Surrogate-model predictions for real and hypothetical materials (not simulated directly)

Formula & Space group & Method & Hole mass (along c) [m_e] \\
\hline
K2USnO6 & P42/m & ML-r2SCAN meta-GGA & 2.57 \\
CuNd3SiS7 & P6_3, no. 173 & ML-r2SCAN meta-GGA & 3.9 \\